Estimates for ideal, clean interfaces

formula; functional; remark; separation work [J/m²]
P-6m2 LiPd(0001) on Ima2 Ca2Ga2O5(010); ML-estimated r2SCAN+rVV10; this method failed a lab check: work of separation; 2.41
Fm-3m TiC(100) on F-43m ZnSe(100); ML-estimated r2SCAN+rVV10; this method failed a lab check: work of separation; 0.75